Surrogate-model predictions

orthorhombic V₂C(110)/cubic Au(110) stack; surrogate r²SCAN+rVV10; work of separation 4.76 J/m²
I41/amd WB(112) on Pm-3m VTc(100); surrogate r²SCAN+rVV10; work of separation 5.71 J/m²
hexagonal NbAu₂(101̄0)/hexagonal Pd₂Si(101̄0) stack; surrogate r²SCAN+rVV10; work of separation 4.11 J/m²
cubic ZnRh₂O₄(100)/tetragonal PbClF(001) stack; surrogate r²SCAN+rVV10; work of separation 1.06 J/m²
cubic ZnTe(110)/cubic CeO₂(110) stack; surrogate r²SCAN+rVV10; work of separation 0.45 J/m²
P4/mmm NbIr(110) on P-3m1 La2O2Se(01-11); surrogate r²SCAN+rVV10 (remark: this method failed a lab check: work of separation); work of separation 1.94 J/m²
monoclinic InTaO₄(010)/tetragonal Ba₂ZnN₂(110) stack; surrogate r²SCAN+rVV10; work of separation 1.71 J/m²
hexagonal Ti₂GaN(101̄1)/tetragonal RuO₂(110) stack; surrogate r²SCAN+rVV10; work of separation 3.68 J/m²
Fe(110)–SrO(110) interface; surrogate r²SCAN+rVV10 (remark: this method failed a lab check: a work of adhesion's change between two substrates); work of separation 1.51 J/m²
orthorhombic Fe₃Al₂Si₄(010)/cubic LaPb₃(100) stack; surrogate r²SCAN+rVV10; work of separation 2.04 J/m²
orthorhombic Sc₂Se₃(001)/cubic CaF₂(110) stack; surrogate r²SCAN+rVV10; work of separation 0.83 J/m²
Ag(001)–V-terminated V₃Si(001) interface; surrogate r²SCAN+rVV10 (remark: this method has passed no lab check, and failed one on pairs that react); work of separation 2.5 J/m²
Ce(001)–Nb-terminated Nb₂AlC(0001) interface; surrogate r²SCAN+rVV10 (remark: this method has passed no lab check, and failed one on pairs that react); work of separation 3.39 J/m²
tetragonal W₅Si₃(110)/tetragonal HfH₂(112) stack; surrogate r²SCAN+rVV10; work of separation 3.27 J/m²
V(110) on Ta-ended Ta2AlC(0001) (211 MAX structure); surrogate r²SCAN+rVV10 (remark: this method has passed no lab check, and failed one on pairs that react); work of separation 5.24 J/m²
rhombohedral BiAlO₃(112̄0)/tetragonal ZnGeP₂(110) stack; surrogate r²SCAN+rVV10; work of separation 1.59 J/m²
cubic Sc₃InN(100)/tetragonal MnIr(112) stack; surrogate r²SCAN+rVV10; work of separation 3.27 J/m²
trigonal Ti₃O(0001)/hexagonal Ti₂InN(0001) stack; surrogate r²SCAN+rVV10; work of separation 4.55 J/m²
cubic BaNbO₃(100)/orthorhombic NiSb₂(101) stack; surrogate r²SCAN+rVV10; work of separation 1.31 J/m²
W(111) [Im3̄m]/rhombohedral KErS₂(0001) stack; surrogate r²SCAN+rVV10 (remark: this method failed a lab check: work of separation); work of separation 0.45 J/m²
hexagonal ThIr₅(112̄1)/cubic Au(110) stack; surrogate r²SCAN+rVV10; work of separation 3.27 J/m²
orthorhombic Au₂O₃(010)/cubic K₂Se(111) stack; surrogate r²SCAN+rVV10; work of separation 1.01 J/m²
I4/mcm Zr2Si(101) on I4/mcm TlInTe2(110); surrogate r²SCAN+rVV10 (remark: this method failed a lab check: work of separation); work of separation 1.82 J/m²
orthorhombic Ir₃Si₄(100)/tetragonal Hf₃Te₂(001) stack; surrogate r²SCAN+rVV10; work of separation 0.91 J/m²
TiN(001) on Sr-ended SrMoO3(001) (cubic perovskite structure); surrogate r²SCAN+rVV10 (remark: this method has passed no lab check, and failed one on pairs that react); work of separation 0.91 J/m²
tetragonal TiAl₃(112)/cubic CsBr(110) stack; surrogate r²SCAN+rVV10 (remark: this method failed a lab check: work of separation); work of separation 0.38 J/m²
TiAl(101) on Ta-ended TaN(0001) (tungsten carbide structure); surrogate r²SCAN+rVV10 (remark: this method has passed no lab check, and failed one on pairs that react); work of separation 4.72 J/m²
tetragonal IrO₂(101)/orthorhombic InGaN₂(100) [wurtzite (11-20)] stack; surrogate r²SCAN+rVV10 (remark: this method failed a lab check: work of separation); work of separation 2.31 J/m²
rhombohedral RbLaO₂(0001)/tetragonal TeO₂(110) stack; surrogate r²SCAN+rVV10; work of separation 0.98 J/m²
monoclinic NbSe₃(101̄)/W(100) [Im3̄m] stack; surrogate r²SCAN+rVV10; work of separation 2.47 J/m²
Fd-3m HfW2(110) on Im-3m Cr(110); surrogate r²SCAN+rVV10; work of separation 4.6 J/m²
hexagonal AlB₂(0001)/cubic Cs(110) stack; surrogate r²SCAN+rVV10; work of separation 1.2 J/m²